crystal & space group & functional & result \\
\hline
AlCoHoRh & F$\bar{4}$3m & ML-r2SCAN & ω$_p$ 2.80 eV \\
MnNb$_6$Rh & Pm$\bar{3}$ & ML-r2SCAN & ω$_p$ 3.23 eV \\
Mg$_5$Ni$_6$Si & Immm & ML-r2SCAN & ω$_p$ 5.14 eV \\
SbSn$_3$Ti$_{12}$ & Pmmm & ML-r2SCAN & Drude plasma frequency calculated with r2SCAN 2.51 eV \\
Ag4RhSi8 & Pmm2 & ML-r2SCAN & ω$_p$ 4.35 eV \\
Eu$_7$F$_{12}$ & R$\bar{3}$ & ML-r2SCAN+U & ω$_p$ 0.66 eV \\
Al$_9$Mg$_2$Pt$_3$ & Immm & ML-r2SCAN & ω$_p$ 4.30 eV \\
Mn$_4$O$_{12}$Sr & P$\bar{3}$m1 & ML-r2SCAN+U & ω$_p$ 0.95 eV \\
InSc$_6$Zr$_3$ & P2$_1$/m & ML-r2SCAN & ω$_p$ 1.47 eV \\
Al$_6$Mg$_2$Rh & P$\bar{3}$m1 & ML-r2SCAN & ω$_p$ 5.05 eV \\
NiP$_6$Y$_3$Zr$_2$ & P2$_1$/m & ML-r2SCAN & ω$_p$ 2.42 eV \\
La$_3$Ni$_4$Zr$_2$ & C2/m & ML-r2SCAN & ω$_p$ 2.64 eV \\